At the ML-r2SCAN+rVV10 level, Rb$_{3}$Ga$_{2}$RhSe$_{6}$ (C2/m, No. 12) shows a m$_{h}$ of 1.58 m₀. According to ML-r2SCAN+rVV10, Cs$_{2}$SnSe$_{3}$ (C2/m, No. 12) has a m$_{h}$ of 2.64 m₀. At the ML-r²SCAN level, Cs2TeCl6 (Cm) shows a m$_{h}$ of 2.98 m₀. According to ML-r²SCAN, CaSnO$_{3}$ (R3c, No. 161) has a m$_{h}$ of 3.9 m₀. At the ML-r²SCAN level, clinopyroxene CaMgGe$_{2}$O$_{6}$ shows a m$_{h}$ of 3.8 m₀. According to ML-r2SCAN+U, ThRuI$_{6}$ (R$\bar{3}$, No. 148) has a m$_{h}$ of 5.1 m₀. At the ML-r2SCAN+rVV10 level, K$_{4}$Rb$_{7}$PbBr$_{13}$ (Immm, No. 71) shows a m$_{h}$ of 5.9 m₀. At the ML-r2SCAN+U level, PbCaV$_{2}$O$_{6}$ (P2$_{1}$/c, No. 14) shows a m$_{h}$ of 5.5 m₀. At the ML-r2SCAN+rVV10 level, KNaBr$_{2}$ (R$\bar{3}$m, No. 166) shows a m$_{h}$ of 2.69 m₀. According to ML-r2SCAN+rVV10, B$_{14}$H$_{12}$P$_{2}$S$_{4}$ (P2$_{1}$/c, No. 14) has a m$_{h}$ of 5.1 m₀. According to ML-r²SCAN, In(SO$_{3}$)(OH) (P$\bar{1}$, No. 2) has a m$_{h}$ of 4.1 m₀. According to ML-r2SCAN+rVV10, Ba$_{2}$AsPSe$_{2}$ (P$\bar{1}$, No. 2) has a m$_{h}$ of 3.22 m₀. According to ML-r2SCAN+rVV10, BaSr$_{2}$CaO$_{4}$ (R3m, No. 160) has a m$_{h}$ of 2.01 m₀. At the ML-r2SCAN+U level, Ba$_{2}$MnV$_{3}$(PO$_{4}$)$_{6}$ (P1, No. 1) shows a m$_{h}$ of 17.8 m₀. According to ML-r²SCAN, Ca$_{3}$P$_{4}$S$_{9}$ (Pna2$_{1}$, No. 33) has a m$_{h}$ of 3.9 m₀. According to ML-r2SCAN+rVV10, Ag$_{3}$H$_{5}$Au$_{2}$O$_{5}$ (P2$_{1}$, No. 4) has a m$_{h}$ of 1.67 m₀.